# Machine-learning estimates for materials that may not exist (not simulated directly)

We ran ML-r²SCAN on BaAu on a-Al$_2$O$_3$ (remark: a learned potential made the glass; this method failed a lab check) and found that its Φ$_m$,eff is 3.27 eV.